Neural-network predictions for possibly hypothetical materials (not first-principles results)

Q: What does ML-r²SCAN+rVV10 with HSE06 band edges give for the chalcopyrite CuBS2(110)/cubic GaAs(110) interface?
A: The valence band discontinuity ΔE_v (positive if higher in the film) is -0.83 eV.

Task: estimate the ML-r²SCAN+rVV10 with HSE06 band edges result for F-43m InP(100) on Fd-3m Ge(110).
Answer: valence band discontinuity ΔE_v (positive if higher in the film) -0.98 eV

Q: What does ML-r²SCAN+rVV10 with HSE06 band edges give for the cubic Th3P4(100)/orthorhombic BaZnOS(010) interface?
A: The valence band discontinuity ΔE_v (positive if higher in the film) is 2.11 eV.

Task: estimate the ML-r²SCAN+rVV10 with HSE06 band edges result for Fm-3m BaO(100) on Pnma BaCu2Se2(100).
Answer: valence band discontinuity ΔE_v (positive if higher in the film) -1.28 eV

Q: What does ML-r²SCAN+rVV10 with HSE06 band edges give for P-42m AgIn5Se8(001) on Fm-3m Mg2Ge(110)?
A: The valence band discontinuity ΔE_v (positive if higher in the film) is -1.13 eV.

Task: estimate the ML-r²SCAN+rVV10 with HSE06 band edges result for the orthorhombic Cs2S3(010)/c-BN(110) interface.
Answer: valence band discontinuity ΔE_v (positive if higher in the film) 3.24 eV

Q: What does ML-r²SCAN+rVV10 with HSE06 band edges give for the orthorhombic KNbO3(010)/orthorhombic AgCu2PS4(110) interface?
A: The valence band discontinuity ΔE_v (positive if higher in the film) is -2.38 eV.

Q: What does ML-r²SCAN+rVV10 with HSE06 band edges give for the rhombohedral KLaS2(10-14)/rhombohedral ScBO3(10-14) interface?
A: The valence band discontinuity ΔE_v (positive if higher in the film) is 2.14 eV.

Task: estimate the ML-r²SCAN+rVV10 with HSE06 band edges result for I41/amd ScPO4(110) on I4/mmm Bi2O2Se(103).
Answer: valence band discontinuity ΔE_v (positive if higher in the film) -2.96 eV

Q: What does ML-r²SCAN+rVV10 with HSE06 band edges give for the orthorhombic NdRhO3(001)/monoclinic Ga2Se3(010) interface (remark: 4f levels left out)?
A: The valence band discontinuity ΔE_v (positive if higher in the film) is -0.44 eV.

Task: estimate the ML-r²SCAN+rVV10 with HSE06 band edges result for the orthorhombic SrHfO3(010)/monoclinic In6S7(101) interface.
Answer: valence band discontinuity ΔE_v (positive if higher in the film) -2.67 eV

Task: estimate the ML-r²SCAN+rVV10 with HSE06 band edges result for F-43m ErNiSb(110) on Pmc21 AlInN2(100) [wurtzite (11-20)] (remark: 4f levels left out).
Answer: valence band discontinuity ΔE_v (positive if higher in the film) 1.83 eV